## a-Al–Hf–O–N (21.2 at.% Al, 18 at.% Hf, 46.8 at.% O and 14 at.% N)
ML-r2SCAN results
remark: a learned potential made the glass
static dielectric constant: 15

## amorphous Si54H46 at 2.102 g/cm³
ML-r2SCAN results
remark: a learned potential made the glass
static dielectric constant: 11

## a-Ta–La–Zr–O (18.9 at.% Ta, 11.2 at.% La, 1.9 at.% Zr and 67.9 at.% O)
ML-r2SCAN results
remark: a learned potential made the glass
static dielectric constant: 21

## a-Ta–Sc–La–O (17.8 at.% Ta, 9.5 at.% Sc, 5.6 at.% La and 67.1 at.% O)
ML-r2SCAN results
remark: a learned potential made the glass
static dielectric constant: 20

## amorphous In78Zn13Ga9 oxide
ML-r2SCAN results
remark: a learned potential made the glass
static dielectric constant: 16

## a-B–Al–Si–Ca–O (15.3 at.% B, 9.8 at.% Al, 9 at.% Si, 5.1 at.% Ca and 60.8 at.% O)
ML-r2SCAN results
remark: a learned potential made the glass
static dielectric constant: 5.7

## amorphous Sn83In13Ni4 oxide
ML-r2SCAN results
remark: a learned potential made the glass
static dielectric constant: 15

## a-Al–Mg–Si–Zr–O–N (22.1 at.% Al, 11.9 at.% Mg, 4.7 at.% Si, 3.8 at.% Zr, 49 at.% O and 8.6 at.% N)
ML-r2SCAN results
remark: a learned potential made the glass
static dielectric constant: 10